Values estimated by a neural network for real and hypothetical materials.

Calculations on the MgBr2(0001)/Ca2SnO4(010) interface with ML-r²SCAN+rVV10 with HSE06 band edges yield a valence offset (film less substrate) of -1.51 eV.
With ML-r²SCAN+rVV10 with HSE06 band edges, we obtain for P-6m2 GaSe(0001) on Fm-3m CaO(100) a valence offset (film less substrate) of -0.03 eV.
With ML-r²SCAN+rVV10 with HSE06 band edges, we obtain for P63mc InN(10-10) on I-42d MgGeP2(100) a valence offset (film less substrate) of -0.65 eV.
With ML-r²SCAN+rVV10 with HSE06 band edges, we obtain for the SrGa2Te4(010)/cubic GeTe(111) interface a valence offset (film less substrate) of -0.86 eV.
With ML-r²SCAN+rVV10 with HSE06 band edges, we obtain for the hexagonal CuI(10-10)/InGa3N4(010) [wurtzite (11-20)] interface a valence offset (film less substrate) of 0.95 eV.
With ML-r²SCAN+rVV10 with HSE06 band edges, we obtain for the MgRh2O4(100)/LuPdOSe(100) [P4/nmm] interface a valence offset (film less substrate) of -0.78 eV.
Calculations on the Ta3N5(001)/ScAlN2(010) [wurtzite (10-10)] interface with ML-r²SCAN+rVV10 with HSE06 band edges yield a valence offset (film less substrate) of 0.20 eV.
Calculations on Fm-3m BaTe(100) on Pnma Sb2S3(100) with ML-r²SCAN+rVV10 with HSE06 band edges yield a valence offset (film less substrate) of 0.79 eV.
With ML-r²SCAN+rVV10 with HSE06 band edges, we obtain for the hexagonal CdS(11-20)/rhombohedral SnSe(11-20) interface a valence offset (film less substrate) of -1.76 eV.
With ML-r²SCAN+rVV10 with HSE06 band edges, we obtain for the Y2GeO5(10-1)/LiCoO2(10-14) interface a valence offset (film less substrate) of -1.39 eV.
With ML-r²SCAN+rVV10 with HSE06 band edges, we obtain for Pnma SnSe(100) on Pmc21 AlInN2(010) [wurtzite (10-10)] a valence offset (film less substrate) of 1.41 eV.
With ML-r²SCAN+rVV10 with HSE06 band edges, we obtain for the Sr3SiO(100)/Si(111) interface a valence offset (film less substrate) of 0.58 eV.
With ML-r²SCAN+rVV10 with HSE06 band edges, we obtain for P4/nmm BaHCl(001) on Fm-3m ZrO2(110) a valence offset (film less substrate) of 0.44 eV.
Calculations on the MgAs4(100)/Ge(110) interface, fit 2 with ML-r²SCAN+rVV10 with HSE06 band edges yield a valence offset (film less substrate) of -0.72 eV.
Calculations on the ZnSe(111)A/rhombohedral MoS2(0001) interface with ML-r²SCAN+rVV10 with HSE06 band edges yield a valence offset (film less substrate) of 0.47 eV.
Calculations on the SnO(001)/rhombohedral Ga2O3(01-12) interface with ML-r²SCAN+rVV10 with HSE06 band edges yield a valence offset (film less substrate) of 3.15 eV.